Learned estimates of DFT results (not calculations)

According to ML-r²SCAN, V_N (q = 0) in orthorhombic Ge₃Hf₄N₁₀Sr (space group Cmcm) has a vacancy-induced Δμ_tot of 0.362 Bohr magnetons.
According to ML-r²SCAN+U shifted to the HSE06 gap, CoCr3P6Sb2O24 (space group P1) has an index of refraction at 589 nm of 1.86.